Machine-learning estimates, not calculations

| crystal | theory | remark | work of separation [J/m²] |
|---|---|---|---|
| film of FeNi3(100) on Ni2Si(001) | estimated r²SCAN+rVV10 | - | 4.75 |
| film of NiSb(0001) on fcc Co(100) | estimated r²SCAN+rVV10 | - | 3.5 |
| Pm-3n Nb3Au(110) on Pnnm CrB4(100) | estimated r²SCAN+rVV10 | - | 6 |
| film of LaRh(010) on cubic GeTe(100) | estimated r²SCAN+rVV10 | this method failed a lab check: work of separation | 1.82 |
| I4/mmm Ca4Sb2O(001) on Cmcm SnSe(010) | estimated r²SCAN+rVV10 | - | 0.57 |
| film of Al(111) on Yb(111) | estimated r²SCAN+rVV10 | - | 2 |
| film of Nb2O5(100) on AlGaN2(100) [wurtzite (11-20)] | estimated r²SCAN+rVV10 | - | 2.54 |
| R-3c GaBO3(10-14) on P2/c InTaO4(010) | estimated r²SCAN+rVV10 | - | 0.87 |
| film of NbGa3(001) on Tm2O2S(0001) | estimated r²SCAN+rVV10 | this method failed a lab check: work of separation | 1.4 |
| film of LaZn(110) on ScSe(100) | estimated r²SCAN+rVV10 | - | 1.16 |
| Sc(0001) on top of PbWO4(001) | estimated r²SCAN+rVV10 | this method failed a lab check: a work of adhesion's change between two substrates | 2.69 |
| P63/mmc Cr2AlC(0001) on P63/mmc AlTi4N3(0001) | estimated r²SCAN+rVV10 | - | 5.6 |
| Fd-3m ZrMo2(110) on I-42d CuAlS2(110) | estimated r²SCAN+rVV10 | this method failed a lab check: work of separation | 2.65 |
| film of BeSiN2(010) on AgCd2GaS4(100) | estimated r²SCAN+rVV10 | - | 1.23 |
| film of BaPd(010) on NaErS2(0001) | estimated r²SCAN+rVV10 | this method failed a lab check: work of separation | 0.8 |
| film of hexagonal NbN(10-10) on W2C(101) | estimated r²SCAN+rVV10 | - | 3.65 |